Surrogate-model predictions

P-6m2 NbN(10-12) on Im-3m Cs(100) | ML-estimated r2SCAN+rVV10 | ideal work of separation 1 J m⁻²
I4/mmm WSi2(001) on P4/mmm FeNi(001) | ML-estimated r2SCAN+rVV10 | ideal work of separation 4 J m⁻²
S-ended Ti2SC(0001) covered by Tl(0001) | ML-estimated r2SCAN+rVV10 (remark: this method has passed no lab check, and failed one on pairs that react) | ideal work of separation 1.1 J m⁻²
LiI(100) [Fm-3m] with a TlBiS2(10-14) [R-3m] overlayer | ML-estimated r2SCAN+rVV10 | ideal work of separation 0.5 J m⁻²
Al(110) [Fm-3m] with a Sr2Nb5O9(001) [P4/mmm] overlayer | ML-estimated r2SCAN+rVV10 | ideal work of separation 1.6 J m⁻²
CaO(110) covered by Ni(001) | ML-estimated r2SCAN+rVV10 (remark: this method failed a lab check: a work of adhesion's change between two substrates) | ideal work of separation 1.9 J m⁻²
Pnma Pd3B(001) on Fm-3m ScB12(110) | ML-estimated r2SCAN+rVV10 | ideal work of separation 3.7 J m⁻²
BaHI(001) [P4/nmm] with an Ir3Si(001) [I4/mcm] overlayer | ML-estimated r2SCAN+rVV10 (remark: this method failed a lab check: work of separation) | ideal work of separation 0.8 J m⁻²
Nb2Se(100) [C2/m] with a TaMoN(001) [P4/nmm] overlayer | ML-estimated r2SCAN+rVV10 | ideal work of separation 1.6 J m⁻²
P63mc AlN(10-10) on I4/mmm SrO2(001) | ML-estimated r2SCAN+rVV10 | ideal work of separation 1.4 J m⁻²
ZrPtGe(100) [Pnma] with a Ti(10-11) [P6_3/mmc] overlayer | ML-estimated r2SCAN+rVV10 | ideal work of separation 4.2 J m⁻²
SrMg2Sb2(0001) [P-3m1] with a SiO2(10-10) [P3_221] overlayer | ML-estimated r2SCAN+rVV10 | ideal work of separation 1.9 J m⁻²
Sr4P2O(001) [I4/mmm] with a Co2B(110) [I4/mcm] overlayer | ML-estimated r2SCAN+rVV10 (remark: this method failed a lab check: work of separation) | ideal work of separation 1.9 J m⁻²
ZrSiS(001) [P4/nmm] with an YGe(111) [Cmcm] overlayer | ML-estimated r2SCAN+rVV10 | ideal work of separation 1.2 J m⁻²
Pm-3m CsAu(110) on Pnma LaYO3(100) | ML-estimated r2SCAN+rVV10 | ideal work of separation 0.8 J m⁻²
Fd-3m Pd13Te3(100) on P3121 Te(10-10) | ML-estimated r2SCAN+rVV10 (remark: this method failed a lab check: work of separation) | ideal work of separation 1.7 J m⁻²
SrRuO3(010) [Pnma] with a Cu(110) [Fm-3m] overlayer | ML-estimated r2SCAN+rVV10 | ideal work of separation 2.3 J m⁻²
HfIr3(100) [Pm-3m] with a LaRh(010) [Cmcm] overlayer | ML-estimated r2SCAN+rVV10 | ideal work of separation 4 J m⁻²
Ti(0001) [P6_3/mmc] with a V6C5(0001) [P3_112] overlayer | ML-estimated r2SCAN+rVV10 | ideal work of separation 6.5 J m⁻²
Pm-3m CoAl(100) on Pnma GeSe(001) | ML-estimated r2SCAN+rVV10 (remark: this method failed a lab check: work of separation) | ideal work of separation 3.3 J m⁻²
WP2(010) [Cmc2_1] with an Y2BiO2(001) [I4/mmm] overlayer | ML-estimated r2SCAN+rVV10 | ideal work of separation 2.3 J m⁻²
I4122 CdAs2(100) on C2/m GaTe(20-1) | ML-estimated r2SCAN+rVV10 | ideal work of separation 0.3 J m⁻²
Bi4Ge3O12(110) [I-43d] with a K2PtS2(001) [Immm] overlayer | ML-estimated r2SCAN+rVV10 | ideal work of separation 0.9 J m⁻²
I41/a SrMoO4(112) on C2/c LuNbO4(010) | ML-estimated r2SCAN+rVV10 | ideal work of separation 1 J m⁻²
HoTe(100) [Fm-3m] with a Pt(110) [Fm-3m] overlayer | ML-estimated r2SCAN+rVV10 | ideal work of separation 3.2 J m⁻²
Sr-ended SrSnO3(010) covered by Zr(0001) | ML-estimated r2SCAN+rVV10 (remark: this method failed a lab check: a work of adhesion's change between two substrates) | ideal work of separation 1.9 J m⁻²
Sm(0001) [P6_3/mmc] with a Gd2BiO2(101) [I4/mmm] overlayer | ML-estimated r2SCAN+rVV10 | ideal work of separation 2 J m⁻²
Ir(111) [Fm-3m] with a Rh2P(111) [Fm-3m] overlayer | ML-estimated r2SCAN+rVV10 | ideal work of separation 3.6 J m⁻²
PdF4(100) [Fdd2] with a Si2N2O(100) [Cmc2_1] overlayer | ML-estimated r2SCAN+rVV10 | ideal work of separation 3.3 J m⁻²
La2TiO5(100) [Pnma] with a ScSe(100) [Fm-3m] overlayer | ML-estimated r2SCAN+rVV10 (remark: this method failed a lab check: work of separation) | ideal work of separation 1.6 J m⁻²
CaPdF6(01-12) [R-3] with an AlB2(0001) [P6/mmm] overlayer | ML-estimated r2SCAN+rVV10 (remark: this method failed a lab check: work of separation) | ideal work of separation 5.6 J m⁻²
HgIn(01-12) [R-3m] with a Ta2N(11-2-1) [P-31m] overlayer | ML-estimated r2SCAN+rVV10 | ideal work of separation 2.2 J m⁻²